ML-r²SCAN gives Ga1 Ge1 La2 (P-3m1, trigonal) a shear modulus of 34.5 GPa. ML-HSE06 with spin–orbit coupling gives the AlP0.875Sb0.125/Cd0.6875Mg0.3125S0.625Se0.375 interface grown on GaP(001) (remark: this method failed a lab check) an electron barrier from the first layer into the second of -0.19 eV. ML-r2SCAN+rVV10 gives a hcp Os(0001)/SiO2(100) (P4_12_12) junction, coincidence cell 4 (remark: this method failed a lab check) a work of separation of 2.48 J/m². ML-r2SCAN+rVV10 predicts that Ac1 C3 Ta2(103) (Immm, orthorhombic) has a work function of 3.03 eV. ML-r2SCAN+rVV10 gives F1 Sb2(0001) (P-3m1, trigonal) a work function of 5.12 eV. ML-r2SCAN+rVV10 gives Bi3 Fe1 O6 (Cmc2_1, orthorhombic) (remark: without LO-TO splitting) a top optical phonon of 650 cm⁻¹. ML-r2SCAN+rVV10 predicts that Br7 In3 Po1 (P1, triclinic) has a mean electron mass of 0.59 electron masses. ML-r2SCAN+rVV10 gives Pm-3m RbAu(110) on Pnma MgB4(001) (remark: this method failed a lab check) a work of separation of 1.26 J/m².